# Learned estimates of DFT results

In2O3-TiO2-ZnO glass (33.3 mol% ZnO and 28.2 mol% In2O3, balance TiO2)
functional: ML-r2SCAN+rVV10
remark: a learned potential made the glass
Young's modulus (Y): 107 GPa

amorphous Sb41Te44S15
functional: ML-r2SCAN+rVV10
remark: a learned potential made the glass
Young's modulus (Y): 20.4 GPa